Task: estimate the ML-GW (G₀W₀@r2SCAN) result for Al2VSe4(SbSe4) (I-4m2).
Answer: predicted band-gap energy 1.23 eV

Q: What does ML-r2SCAN meta-GGA give for LiSrAsO4 (No. 169)?
A: The valence-band hole effective mass is 10.7 mₑ.

Task: estimate the ML-r2SCAN+rVV10 result for ML MoSe2 contacted by ZrSiSe.
Answer: unrelaxed W_sep 0.29 J m⁻²

Task: estimate the ML-r2SCAN meta-GGA result for a largely disordered Al3Hf gate electrode on a-Al2O3 (remark: a learned potential made the glass).
Answer: rigid work of separation 1.96 J m⁻²

Task: estimate the ML-r2SCAN+rVV10 result for In3Sb4Pt2Rh3 (P4mm).
Answer: predicted band-gap energy 0.00 eV

Q: What does ML-r2SCAN+rVV10 with HSE06 band edges give for Sr3GeO (010) (Pnma) on ZnTe (100) (F-43m)?
A: The valence-band offset (Sr3GeO minus ZnTe) is 1.35 eV.

Task: estimate the ML-r2SCAN meta-GGA result for hafnium niobium arsenide (Hf2Nb2As) (No. 139).
Answer: electron-phonon resistivity at 300 K 30.9 uOhm cm

Q: What does ML-r2SCAN meta-GGA give for intermetallic Sc3TiGa12 (No. 123)?
A: The enthalpy of formation is -0.46 eV/atom.

Q: What does ML-DD-RSH-CAM with spin-orbit coupling give for ordered ZnZr0.5Ti0.5N2 (No. 7)?
A: The predicted band-gap energy is 3.50 eV.

Task: estimate the ML-r2SCAN meta-GGA result for amorphous zirconium lanthanum hafnium oxide (La/(Zr+La+Hf) = 0.2, Hf/(Zr+La+Hf) = 0.16) (remark: a learned potential made the glass).
Answer: dielectric constant κ (static) 23.6

Q: What does ML-r2SCAN+rVV10 with HSE06 band edges give for CaF2 (110) (Fm-3m) on Ca4As2O (001) (I4/mmm)?
A: The valence-band offset (CaF2 minus Ca4As2O) is -6.35 eV.

Q: What does ML-r2SCAN+rVV10 with HSE06 band edges give for F-43m InP(100) on Pbam Bi2Al4O9(001), fit 3?
A: The valence-band offset (InP minus Bi2Al4O9) is 1.92 eV.

Q: What does ML-r2SCAN meta-GGA give for copper iridium oxide (CuIrO3) (No. 18)?
A: The ω_p is 1.08 eV.

Q: What does ML-r2SCAN+rVV10 give for Pnma SrCaGe(001) on Pmn21 Ag3PSe4(010) (remark: this method failed a lab check)?
A: The interface separation energy is 1.39 J m⁻².

Task: estimate the ML-r2SCAN+rVV10 with HSE06 band edges result for Ir (111)/rhombohedral trifluoride-structured AlF3 (10−10).
Answer: electron barrier height 3.09 eV

Task: estimate the ML-r2SCAN+rVV10 result for the (201) face of lead zirconium oxide (Pb3ZrO5) (No. 129) (from the bulk band edges).
Answer: IP 5.07 eV

Task: estimate the ML-r2SCAN meta-GGA result for the neutral nitrogen vacancy in Zr15SbO7N17 (No. 1) (nitrogen chemical potential at its upper limit).
Answer: formation enthalpy 1.24 eV

Q: What does ML-RPBE give for the intermetallic Mg2MnIr5Rh2 (211) surface (No. 127)?
A: The E_ad of H using RPBE is -0.65 eV.

Task: estimate the ML-HSE06 + spin-orbit coupling result for Zn0.6875Cd0.3125S/Al0.75Ga0.25As0.9375Sb0.0625 on GaAs(001) (remark: this method failed a lab check).
Answer: conduction-band offset (Al0.75Ga0.25As0.9375Sb0.0625 minus Zn0.6875Cd0.3125S) 0.43 eV

Q: What does ML-r2SCAN+rVV10 give for LaPd3 (110) (Pm-3m) with an AuSn (10-11) (P63/mmc) overlayer (remark: this method failed a lab check)?
A: The interface separation energy is 2.74 J m⁻².

Task: estimate the ML-r2SCAN+rVV10 result for Ta (110)/scheelite-structured CaWO4 (001) (remark: this method failed a lab check).
Answer: work of interfacial separation per unit area 1.93 J m⁻²

Q: What does ML-r2SCAN meta-GGA give for Chevrel-phase Mo3S4 (remark: without LO-TO splitting)?
A: The ω_max(Γ) is 399 cm^-1.

Q: What does ML-r2SCAN+rVV10 give for Pt (001)/TiO2 (001) (brookite type) (remark: this method failed a lab check)?
A: The work of interfacial separation per unit area is 1.30 J m⁻².

Task: estimate the ML-r2SCAN meta-GGA result for the (01-13) face of sodium niobium molybdenum oxide (NaNb3Mo2O14) (No. 164).
Answer: IP 7.92 eV